compound & method & remark & estimated optical band gap (Tauc) [eV] \\
\hline
a-ZrScSiMgOxNy (Zr:Sc:Si:Mg = 78:10:8:4, O:N = 50:50) & ML-r2SCAN with HSE06's shift & a learned potential made the glass; this method failed a lab check & 3.11 \\